# Estimates from a network trained on simulations for possibly hypothetical materials

Ni9Zn8Ge8 [F-43m] by ML-r2SCAN meta-GGA → E_f -0.20 eV/atom
SnSbTe3 [R-3] by ML-optB86b-vdW → E_f -0.11 eV/atom
La6SnRh [R-3] by ML-r2SCAN meta-GGA → E_f -0.44 eV/atom
Cu5Ir8Pd5Au10 [P-3m1] by ML-r2SCAN meta-GGA → E_f 0.02 eV/atom
CuCd2InSe4 [I-4] by ML-r2SCAN meta-GGA → E_f -0.65 eV/atom
SrHfSn2 [R-3m] by ML-r2SCAN+rVV10 → E_f -0.42 eV/atom
Ba4Cu2O7 [P1] by ML-r2SCAN+U → E_f -2.10 eV/atom
Na5Gd3Sb2Cl20 [R-3c] by ML-r2SCAN+rVV10 → E_f -2.06 eV/atom